All values below are estimates from a machine-learned model of what the named method would give, not calculations or measurements. Some random noise has been added.

Surrogate DFT-r2SCAN predicts the bulk-to-interface transfer energy (dopant energy at the best interface site minus that in the semiconductor) for Al occupying one Si site at an interface site in the CaAl$_2$ (relaxed from COD 1010450)/Si(111) stack (remark: an idealized interface) to be -1.02 eV.
With the surrogate DFT-r2SCAN functional, the interface segregation energy (lowest-energy interface site minus semiconductor bulk site) for an extra Hf atom between lattice sites where PtSi meets Ge(111) (remark: an idealized interface) works out to -3.6 eV.
Based on surrogate DFT-HSE06, the interstitial binding energy (relative to the existing neutral cluster and a distant neutral interstitial, positive if bound) for a single Li interstitial bound to a vacancy with four Be on neighbouring lattice sites in diamond-cubic germanium is estimated at 1.6 eV.
The value we adopt for the surrogate DFT-HSE06 capture energy (drop in energy on adding one neutral interstitial to the neutral cluster) of a vacancy decorated with three S on adjacent substitutional sites in α-Ge after capturing the Zr interstitial is 3.1 eV.
Going by surrogate DFT-r2SCAN, the interface segregation energy (referenced to the dopant inside the semiconductor, negative if the best interface site attracts it) for an interstitial N atom at the Si(100) face beneath a layer of a-Sc$_{0.9}$Al$_{0.1}$O$_{1.5}$ (remark: an idealized interface; a learned potential made the glass) should be -2.33 eV.
Here the total neutral-cluster binding energy for a dopant-vacancy complex of composition S2Se2V in Ge (germanium) is given by surrogate DFT-HSE06 as 8.40 eV.
With surrogate r²SCAN+rVV10, the relaxed work of separation for Au(111) deposited over a sheet density of 1.4e15 Al atoms per cm² on Si-terminated La$_2$SiO$_5$(010) (remark: this method failed a lab check: a work of adhesion's change between two substrates) is 1.07 J/m^2.
Surrogate r²SCAN+rVV10 puts the impurity-modified work of separation for the interface between Pt(111) and IrO$_2$(110) containing 8.8e14 atoms/cm² of S (remark: this method has passed no lab check, and failed one on pairs that react) at about 1.19 J/m^2.
With the surrogate DFT-r2SCAN functional, the work of separation (relaxed, with the impurity staying on whichever surface gives the lower energy) for C49-type TiSi$_2$(001) coated with Al$_3$Sc(111), with 7.0e14 C atoms per square centimetre at the boundary (remark: not checked against measurements) works out to 2.0 J/m^2.
In this work, the binding energy of the complex (positive means attraction) for neutral pair from neutral constituents for an Al–Pd defect pair (Alᵢ–Pdᵢ) in zinc-blende SiGe (ordered alloy structure) at the surrogate DFT-HSE06 level is 1.1 eV.
Question: For the Y–H complex (Y_Ge–H_i) in diamond-cubic Ge, what is the pair binding energy for neutral pair from neutral constituents (positive = bound) in surrogate DFT-HSE06? Answer: 2.0 eV.
What does surrogate DFT-HSE06 give for the total binding energy (neutral cluster relative to all its separate neutral parts, positive if bound) of the vacancy-dopant cluster S2SbV in diamond-cubic Ge (Fd-3m)? about 6.0 eV.
